Estimates, from a fitted model

A: Y3Zr14BiO23 has an ML-estimated incompressibility of 162 GPa.

A: MnGeLi5Br3O5 has an ML-estimated incompressibility of 47.9 GPa.